Formula  Symmetry  Case  Functional  Result
Ga3MgGeN5  P21  T = 300 K  ML-r²SCAN  isotopically pure lattice thermal conductivity 96 W/(m K)
HfCu4Te4  P-43m  T = 300 K  ML-r2SCAN+rVV10  isotopically pure lattice thermal conductivity 4 W/(m K)
SnK2Ge  P-42c  temperature: 300  ML-r²SCAN  mean lattice thermal conductivity with one isotope of each element at 300 K by the Boltzmann equation in r2SCAN 0.4 W/(m K)
AgNa7Cs8O8  P4/nmm  T = 300 K  ML-r²SCAN  isotopically pure lattice thermal conductivity 0.8 W/(m K)
Al5P3Se3  Pmm2  temperature: 300  ML-r²SCAN  mean lattice thermal conductivity with one isotope of each element at 300 K by the Boltzmann equation in r2SCAN 17 W/(m K)
C14H16O8S  P21  at 300 K  ML-r²SCAN  isotopically pure lattice thermal conductivity 1.1 W/(m K)
K2V2CrP3N4O25  P-3  at 300 K  ML-r2SCAN+U  isotopically pure lattice thermal conductivity 1.2 W/(m K)
Cs3AsSe3  P21/c  -  ML-r2SCAN+rVV10  mean lattice thermal conductivity with one isotope of each element at 300 K by the Boltzmann equation in r2SCAN 0.28 W/(m K)
LiAl2GeAs  P3m1  temperature: 300  ML-r2SCAN+rVV10  mean lattice thermal conductivity with one isotope of each element at 300 K by the Boltzmann equation in r2SCAN 10 W/(m K)
Ga2InN3  Cc  T = 300 K  ML-r²SCAN  isotopically pure lattice thermal conductivity 69 W/(m K)
Ta6Cs8Se19  I4/m  T = 300 K  ML-r²SCAN  isotopically pure lattice thermal conductivity 0.28 W/(m K)
PdSrCl6  R-3m  T = 300 K  ML-r2SCAN+rVV10  isotopically pure lattice thermal conductivity 0.9 W/(m K)
AlZn2Cr3Te4Se4  I222  -  ML-r²SCAN  mean lattice thermal conductivity with one isotope of each element at 300 K by the Boltzmann equation in r2SCAN 7 W/(m K)
MnScSi2TeO10  P-31c  T = 300 K  ML-r2SCAN+U  isotopically pure lattice thermal conductivity 10 W/(m K)
RuLaF7  P21/c  T = 300 K  ML-r²SCAN  isotopically pure lattice thermal conductivity 1.4 W/(m K)
MgCaK2As2  P-4m2  temperature: 300  ML-r2SCAN+rVV10  mean lattice thermal conductivity with one isotope of each element at 300 K by the Boltzmann equation in r2SCAN 2.6 W/(m K)
TiCuTeO5  P21/c  -  ML-r²SCAN  mean lattice thermal conductivity with one isotope of each element at 300 K by the Boltzmann equation in r2SCAN 4 W/(m K)
perovskite TmLaO3  -  -  ML-r²SCAN  mean lattice thermal conductivity with one isotope of each element at 300 K by the Boltzmann equation in r2SCAN 2.6 W/(m K)
PH20C18N3O10  P-1  -  ML-r²SCAN  mean lattice thermal conductivity with one isotope of each element at 300 K by the Boltzmann equation in r2SCAN 1.4 W/(m K)
Np2URb2Se6  C2/m  T = 300 K  ML-r2SCAN+rVV10  isotopically pure lattice thermal conductivity 1.7 W/(m K)
BeMnMgO4  Imma  T = 300 K  ML-r2SCAN+U  isotopically pure lattice thermal conductivity 27 W/(m K)
RbAsP2S6  Aem2  T = 300 K  ML-r²SCAN  isotopically pure lattice thermal conductivity 0.5 W/(m K)
TiMgLaN3  Pnma  -  ML-r²SCAN  mean lattice thermal conductivity with one isotope of each element at 300 K by the Boltzmann equation in r2SCAN 6 W/(m K)
Ge3C2S2  P42/nmc  -  ML-r2SCAN+D4  mean lattice thermal conductivity with one isotope of each element at 300 K by the Boltzmann equation in r2SCAN 73 W/(m K)